Machine-learning estimates, not calculations

Compound	Symmetry	Case	Method	Result
silicon	-	Fe_i interstitial paired with a H_i interstitial	estimated HSE06	binding energy of the pair in charge state 0 1.53 eV
monoclinic HfO2	-	one H atom in an interstitial position as a nearest neighbour of O on the Hf sublattice	ML-estimated HSE06	reaction energy gain for O_Hf(-2) + H_i(-1) → O_Hf–H_i(-3) 2 eV
α-quartz SiO2	-	substitutional Lu on the Si site and the V_O defect side by side	surrogate HSE06	pair binding energy (Lu_Si(-1) + v_O(0) → Lu_Si–v_O(-1)) 0.7 eV
α-Al2O3	R-3c	complex of Cl substituting for O and a K_Al substitution	ML-estimated HSE06	binding energy with the Fermi level at mid-gap 1.65 eV
HfZrO4	Pc	nearest-neighbour configuration of substitutional Re on the Zr site and the Na-on-Zr substitution, an ordered alloy	estimated HSE06	pair binding energy (Na_Zr(-3) + Re_Zr(0) → Na_Zr–Re_Zr(-3)) 0.16 eV